These calculated values have been blurred a little, so none is exact

According to approximate DFT-HSE06, the nitrogen-lithium pair (N_O–Liᵢ) in monoclinic hafnium dioxide (remark: N_O–Li_i(+5) may not be converged) has a binding energy (positive if they attract) (N_O(+4) + Li_i(+1) → N_O–Li_i(+5)) of -0.91 eV.
At the approximate DFT-HSE06 level, N on O's site next to Zn on Al's site in alpha-Al2O3 in R-3c shows a binding energy (positive if they attract) (N_O(+2) + Zn_Al(0) → N_O–Zn_Al(+2)) of 2.36 eV.
According to approximate DFT-HSE06, Al on Ga's site next to interstitial Ga in β-Ga2O3 in C2/m has a binding energy (positive if they attract) (between neutral defects) of -0.07 eV.
According to approximate DFT-HSE06, the arsenic-nickel pair (As_Si–Niᵢ) in diamond cubic elemental silicon has a binding energy (positive if they attract) (As_Si(+1) + Ni_i(0) → As_Si–Ni_i(+1)) of -0.33 eV.
According to approximate DFT-HSE06, Mg on Zn's site next to interstitial O in InGaZnO4 in P2/m (an ordered alloy) has a binding energy (positive if they attract) (between neutral defects) of -0.06 eV.
According to approximate DFT-HSE06, a vacancy of Mg next to interstitial H in MgO in Fm-3m has a binding energy (positive if they attract) (v_Mg(-2) + H_i(-1) → v_Mg–H_i(-3)) of -0.67 eV.
At the approximate DFT-HSE06 level, Sn on Si's site next to Zr on Si's site in α-quartz SiO2 in P3221 shows a binding energy (positive if they attract) (Sn_Si(0) + Zr_Si(0) + h⁺ → Sn_Si–Zr_Si(+1)) of 0.52 eV.
According to approximate DFT-HSE06, Al on Si's site next to F on C's site in 4H-SiC in P63mc has a binding energy (positive if they attract) (Al_Si(-1) + F_C(+1) → Al_Si–F_C(0)) of 1.68 eV.
At the approximate DFT-HSE06 level, Se on P's site next to Sn on In's site in zinc-blende InP in F-43m shows a binding energy (positive if they attract) (Se_P(+1) + Sn_In(+1) + 2 e⁻ → Se_P–Sn_In(0)) of -0.55 eV.
At the approximate DFT-HSE06 level, the beryllium-phosphorus pair (Be_Ga–P_N) in wurtzite gallium mononitride (remark: Be_Ga–P_N can rearrange into a lower defect) shows a binding energy (positive if they attract) (Be_Ga(0) + P_N(+1) → Be_Ga–P_N(+1)) of 1.41 eV.